{"formula": "Na2Mg11As6P2", "sg": "Pnna", "case": "Mo_As defect, at the allowed chemical potentials that minimize its formation energy", "xc": "ML-r2SCAN+rVV10 with HSE06 band edges", "remark": "further charges may be stable", "formation energy ΔE_f with the Fermi level at the center of the bandgap [eV]": 2.65}
{"formula": "SrMgO2", "sg": "Pnn2", "case": "interstitial Mg, in the growth that favours it most", "xc": "ML-r2SCAN with HSE06 band edges", "remark": "further charges may be stable", "formation energy ΔE_f with the Fermi level at the center of the bandgap [eV]": 0.51}
{"formula": "Y3CuPtSe7", "sg": "P63", "case": "Y_Cu defect, at the allowed chemical potentials that minimize its formation energy", "xc": "ML-r2SCAN with HSE06 band edges", "remark": "further charges may be stable", "formation energy ΔE_f with the Fermi level at the center of the bandgap [eV]": 1.99}
{"formula": "MgB9N", "sg": "R-3m", "case": "O_N defect, at the allowed chemical potentials that minimize its formation energy", "xc": "ML-r2SCAN with HSE06 band edges", "remark": "further charges may be stable", "formation energy ΔE_f with the Fermi level at the center of the bandgap [eV]": 0.21}
{"formula": "BaSeO3", "sg": "Pnma", "case": "Ba on Se's site, in the growth that favours it most", "xc": "ML-r2SCAN+rVV10 with HSE06 band edges", "remark": "further charges may be stable", "formation energy ΔE_f with the Fermi level at the center of the bandgap [eV]": 3.50}
{"formula": "YNbO4", "sg": "I4_1/a, #88", "case": "substitutional manganese on the yttrium site, in the growth environment that most promotes this defect", "xc": "ML-r2SCAN with HSE06 band edges", "remark": "further charges may be stable", "formation energy ΔE_f with the Fermi level at the center of the bandgap [eV]": 0.88}
{"formula": "SiS2", "sg": "Pnma", "case": "S vacancy, in the growth that favours it most", "xc": "ML-r2SCAN+rVV10 with HSE06 band edges", "remark": "further charges may be stable", "formation energy ΔE_f with the Fermi level at the center of the bandgap [eV]": 1.56}
{"formula": "Ag3NbSe2S2", "sg": "Cmm2", "case": "W_Nb defect, at the allowed chemical potentials that minimize its formation energy", "xc": "ML-r2SCAN+rVV10 with HSE06 band edges", "remark": "further charges may be stable", "formation energy ΔE_f with the Fermi level at the center of the bandgap [eV]": 1.85}
{"formula": "SbAs3Se6", "sg": "P21/m", "case": "Sn_Sb defect, at the allowed chemical potentials that minimize its formation energy", "xc": "ML-r2SCAN+rVV10 with HSE06 band edges", "remark": "further charges may be stable", "formation energy ΔE_f with the Fermi level at the center of the bandgap [eV]": 0.06}
{"formula": "Cu2GaBS4", "sg": "I-4", "case": "W_Cu defect, at the allowed chemical potentials that minimize its formation energy", "xc": "ML-r2SCAN with HSE06 band edges", "remark": "further charges may be stable", "formation energy ΔE_f with the Fermi level at the center of the bandgap [eV]": 5.31}
{"formula": "MgAl2SiO6", "sg": "P4/nmm", "case": "O_i defect, at the allowed chemical potentials that minimize its formation energy", "xc": "ML-r2SCAN+rVV10 with HSE06 band edges", "remark": "further charges may be stable", "formation energy ΔE_f with the Fermi level at the center of the bandgap [eV]": 3.04}
{"formula": "ordered AlAs0.5P0.5", "sg": "P-4m2", "case": "Kr_i defect", "xc": "an ML model of the study of a defect (r2SCAN, against HSE06's band edges)", "remark": "further charges may be stable", "ΔH_f of the defect at E_F = E_VBM + E_g/2 in its most favorable growth limit [eV]": 4.27}
{"formula": "ordered In0.75Ga0.25Sb", "sg": "I-42m", "case": "H_i defect", "xc": "an ML model of the study of a defect (r2SCAN+rVV10, against HSE06's band edges)", "remark": "further charges may be stable", "ΔH_f of the defect at E_F = E_VBM + E_g/2 in its most favorable growth limit [eV]": 1.77}
{"formula": "InGaAs2Se6", "sg": "R3", "case": "Ca_Ga defect, at the allowed chemical potentials that minimize its formation energy", "xc": "ML-r2SCAN+rVV10 with HSE06 band edges", "remark": "further charges may be stable", "formation energy ΔE_f with the Fermi level at the center of the bandgap [eV]": 0.76}
{"formula": "GeO", "sg": "Pca21", "case": "V_O defect, at the allowed chemical potentials that minimize its formation energy", "xc": "ML-r2SCAN+rVV10 with HSE06 band edges", "remark": "further charges may be stable", "formation energy ΔE_f with the Fermi level at the center of the bandgap [eV]": 1.34}
{"formula": "La3Ga5O12", "sg": "Ia-3d", "case": "In_La defect", "xc": "an ML model of the study of a defect (r2SCAN, against HSE06's band edges, with one trapped carrier's self-interaction removed)", "remark": "further charges may be stable", "ΔH_f of the defect at E_F = E_VBM + E_g/2 in its most favorable growth limit [eV]": 1.08}